Approximate values from a learned model

Ba$_3$Al$_3$Sb$_5$ (R$\bar{3}$c, #167), $\mathrm{Si_{Al}}$ defect, in the growth environment that most promotes this defect
functional: ML-r2SCAN+rVV10 with HSE06 band edges
remark: further charges may be stable
energy of formation for net charge 0 with the electron chemical potential at the VBM: 1.03 eV